Machine-learning estimates, not calculations

* 4H-SiC (P63mc), Cl_C-Te_Si pair: estimated HSE06 energy lowering upon pairing, Cl_C(+3) + Te_Si(+2) → Cl_C–Te_Si(+5) -3.01 eV
* diamond cubic Si (Fd-3m), interstitial vanadium (V, which isn't a vacancy) next to interstitial vanadium (V, which isn't a vacancy): estimated DFT-HSE06 binding energy (positive if they attract) (vanadium_i(+1) + vanadium_i(+1) → vanadium_i–vanadium_i(+2)) 0.7 eV
* monoclinic HfO2 (P21/c), 1NN complex of the N interstitial with the K_Hf substitutional defect: estimated HSE06 binding energy (positive if they attract) (K_Hf(-3) + N_i(-1) → K_Hf–N_i(-4)) -0.14 eV